1. Pm-3n V3Si(110)/I41md NbP(001): ML-r2SCAN+rVV10 (remark: this method failed a lab check) ideal work of separation 5.0 J m⁻²
2. monoclinic Li2Ba2HfS5 (C2/m, No. 12), at T = 300 K: ML-r2SCAN kL (no isotope scattering) 2.0 W/(m K)
3. tetragonal Zr3Pt2 (P4/mbm, No. 127): ML-r2SCAN shear modulus of elasticity 39 GPa
4. orthorhombic Ba6CaZn2Cu4O13(112) surface (Immm, No. 71): ML-PBEsol ionization potential (IP) 3.8 eV
5. a-Si–Sb–Se (7 at.% Si, 35 at.% Sb and 58 at.% Se): ML-r2SCAN+D3 (remark: a learned potential made the glass) formation energy per atom (ΔEf) -0.2 eV atom⁻¹
6. triclinic Sr3Y8SnO16(100) surface (P1, No. 1): ML-r2SCAN+rVV10 specific surface energy 1.1 J m⁻²
7. orthorhombic ordered AgSn0.5Ge0.5S2 (Pmn21, No. 31), chlorine-on-sulfur substitution: ML-DD-RSH-CAM (remark: further charges may be stable) ε(+/0) − Ev 1.7 eV
8. a-Al–Ge–Te–Se (11 at.% Al, 25 at.% Ge, 50 at.% Te and 14 at.% Se): ML-r2SCAN+rVV10 (remark: a learned potential made the glass) formation energy per atom (E_form) -0.1 eV atom⁻¹
9. orthorhombic Sr3Al2N4 (Pnna, No. 52): ML-HSE06 with spin-orbit coupling estimated bandgap energy 3.0 eV
10. cubic Cr3Rh (Pm-3n, No. 223): ML-r2SCAN ħω_p 2.3 eV
11. orthorhombic FeAs2S4 (Pnma, No. 62), at T = 300 K: ML-r2SCAN kL (no isotope scattering) 1.6 W/(m K)
12. monoclinic Mn3GeSi(010) surface (Pc, No. 7): ML-r2SCAN workfunction 4.4 eV
13. trigonal ScInB(11-20) surface (P-3m1, No. 164): ML-r2SCAN+rVV10 specific surface energy 1.5 J m⁻²
14. triclinic TiGeF6 (P-1, No. 2): ML-r2SCAN enthalpy of formation -3.1 eV atom⁻¹
15. interface between Rh(111) and VC(001): ML-r2SCAN+rVV10 (remark: this method failed a lab check) ideal work of separation 3.6 J m⁻²
16. interface between Fe(110) and SrO-terminated SrTiO3(001): ML-r2SCAN+rVV10 with HSE06 band edges Schottky barrier Φn 0.3 eV